Surrogate-model predictions

MgBe2N2(0001) grown on BaCO3(100); surrogate r²SCAN+rVV10; W_sep 0.66 J m⁻²
Ba(110) on MoN(10−10) (δ-MoN structure); surrogate r²SCAN+rVV10 (remark: this method has passed no lab check, and failed one on pairs that react); W_sep 1.86 J m⁻²
Fd-3m PrPt2(100) on C2/m Pt3Si(10-1); surrogate r²SCAN+rVV10; W_sep 3.49 J m⁻²
Pt3Si(11-1) grown on CrSb(0001); surrogate r²SCAN+rVV10; W_sep 3.05 J m⁻²
ZrMo2(100) grown on ScB2(11-20); surrogate r²SCAN+rVV10; W_sep 4.99 J m⁻²
TiB(001) grown on NdCd(100); surrogate r²SCAN+rVV10; W_sep 3.19 J m⁻²
Nb3Te(100) grown on BaTiF6(10-10); surrogate r²SCAN+rVV10 (remark: this method failed a lab check: work of separation); W_sep 0.77 J m⁻²
Pm-3m ScAl3(110) on R-3m KDyS2(10-14); surrogate r²SCAN+rVV10 (remark: this method failed a lab check: work of separation); W_sep 1.03 J m⁻²